# Approximate values from a learned model for possibly hypothetical materials (not first-principles results)

- Sr<sub>2</sub>Hf<sub>2</sub>Zr<sub>9</sub>Sc<sub>4</sub>Mn (C2): ML-r2SCAN estimated bandgap 0.0 eV
- Cu(001) on LaGaO<sub>3</sub>(100) (orthorhombic perovskite structure): ML-r2SCAN+rVV10 with HSE06 band edges Schottky barrier to the conduction band 2.0 eV
- a-Si<sub>0.92</sub>Al<sub>0.08</sub>O<sub>1.65</sub>N<sub>0.2</sub>: ML-r2SCAN (remark: a learned potential made the glass) energy of formation per atom -2.7 eV atom⁻¹
- amorphous Ge32Si32Ti30Ba6 oxide: ML-r2SCAN (remark: a learned potential made the glass) low-frequency dielectric constant 8
- Na(110) [Im-3m] on top of Si<sub>3</sub>Ge(112) [P-4m2] [diamond structure (110)]: ML-r2SCAN+rVV10 (remark: this method failed a lab check) W<sub>sep</sub> 1.4 J/m2
- apatite-type Sr<sub>5</sub>V<sub>3</sub>O<sub>12</sub>Br: ML-r2SCAN estimated bandgap 4.1 eV
- BaOs2Si2 (I4/mmm), (001) surface: ML-r2SCAN work function φ 1.4 eV
- TlLu4N4 (I4/mmm): ML-r2SCAN estimated bandgap 0.0 eV